Estimated by a model fitted to DFT

Sr(111) on TiSi2(001) (C49 structure)
functional: estimated r2SCAN+rVV10
remark: this method has passed no lab check, and failed one on pairs that react
W_sep: 1.5 J/m^2

orthorhombic SrSi6N8(010) covered by hexagonal tungsten carbide (10-10)
functional: estimated r2SCAN+rVV10
remark: this method failed a lab check: work of separation
W_sep: 2.26 J/m^2

orthorhombic Y3GaO6(110) covered by face-centered cubic gold(100)
functional: estimated r2SCAN+rVV10
remark: this method failed a lab check: work of separation
W_sep: 0.9 J/m^2

zinc oxide (11−20) covered by lead(111)
functional: estimated r2SCAN+rVV10
remark: this method failed a lab check: a work of adhesion's change between two substrates
W_sep: 0.73 J/m^2